Neural-network predictions for materials that may not exist (not simulated directly).

Q: What does ML-r2SCAN meta-GGA give for CsB4CN3 in Pmm2?
A: The energy of formation is -1.0 eV per atom.

Task: estimate the ML-r²SCAN+rVV10 result for Hf$_{11}$SnN$_{16}$ in P$\bar{4}$.
Answer: energy of formation -1.7 eV per atom

Task: estimate the ML-r2SCAN meta-GGA result for Li$_{11}$Ni$_{12}$O$_{36}$ in C2.
Answer: energy of formation -1.1 eV per atom

Task: estimate the ML-r2SCAN meta-GGA result for PdRh$_4$Ga$_8$ in P1.
Answer: energy of formation -0.6 eV per atom

Q: What does ML-r2SCAN meta-GGA give for Sb$_6$ZnBi$_2$ in P$\bar{6}$2m?
A: The energy of formation is 0.1 eV per atom.

Task: estimate the ML-r2SCAN meta-GGA result for Ca2NiYSn4 in P4/mmm.
Answer: energy of formation -0.6 eV per atom

Task: estimate the ML-r2SCAN meta-GGA result for Cs$_{10}$Rb$_5$SiC$_2$Br$_{12}$ in P$\bar{1}$.
Answer: energy of formation -1.6 eV per atom

Q: What does ML-r2SCAN meta-GGA give for ScReAl in Imma?
A: The energy of formation is -0.4 eV per atom.